Calculated results with some random noise added

[approximate HSE06] 4H-SiC, V_Si defect with Al at a site normally held by Si as its nearest neighbour (remark: Al_Si–v_Si(+1) can rearrange into a lower defect; Al_Si–v_Si(0) can rearrange into a lower defect; Al_Si–v_Si can rearrange into a lower defect; at or just beyond a band edge in HSE06): position of the +1/0 level above the VBM = 0.65 eV